Estimates for ideal, clean interfaces

fcc nickel(111)/hexagonal iron monostannide (0001) / ML-r2SCAN+rVV10 / separation work: 3.98 J/m^2